Calculated results with some random noise added

At the approximate HSE06 level, the N-on-O substitution directly beside a vacancy on the Ga sublattice in InGaZnO4 in P2/m (an ordered alloy) (remark: the host may rearrange around N_O–v_Ga(+2); the host may rearrange around v_Ga(0); v_Ga can rearrange into a lower defect) shows a binding energy with the Fermi level at mid-gap of 4.55 eV.
At the approximate HSE06 level, interstitial F next to a H_i interstitial in zinc-blende SiGe in F-43m (an ordered alloy) (remark: F_i can rearrange into a lower defect) shows a binding energy (positive if they attract) (between neutral defects) of 1.93 eV.
At the approximate HSE06 level, an extra Li atom between lattice sites paired with one Ga atom in place of a host Si atom at nearest-neighbour distance in diamond cubic Si in Fd-3m shows a complex binding energy with E_F at mid-gap of 0.49 eV.
At the approximate HSE06 level, O on C's site next to a vacancy of C in 3C-SiC in F-43m shows a binding energy (positive if they attract) (O_C(+2) + v_C(+2) → O_C–v_C(+4)) of -1.87 eV.